Machine-learning estimates (not simulated directly).

When Ge at infinite dilution in C (carbon) [#194] is calculated with ML-r2SCAN+rVV10, the ΔH_sol (elemental solute reference) is 6.00 eV.
When Ga1 O4 Pt1 Si1 [#74] is calculated with ML-r2SCAN+U, the formation enthalpy is -1.95 eV/atom.
When B1 Cr5 O4 [#87] is calculated with ML-r²SCAN, the formation enthalpy is -1.48 eV/atom.
We ran ML-r²SCAN on crystalline TaW in contact with ZrO2, with 7 O/nm² at the interface (remark: a learned potential made the glass) and found that its rigid work of separation is 3.00 J/m2.
When Ge3 O9 Pb2 Zn1 [#9] is calculated with ML-r2SCANh, the static ε_r is 15.9.
When Na(110) grown on ZrS3(001) is calculated with ML-r2SCAN+rVV10 (remark: this method failed a lab check), the W_sep is 1.14 J/m2.
We ran ML-r2SCAN+U and HSE06 on Lu1 Mo1 O4 [#14] and found that its static ε_r is 26.2.
We ran ML-r²SCAN on Ba at infinite dilution in Al (aluminium) [#194] and found that its ΔH_sol (elemental solute reference) is 2.82 eV.